Bi1 Hg1 K2 Sb1 (Cmc2_1) by ML-r2SCAN+SOC -> valence-band spin splitting Δv 72.1 meV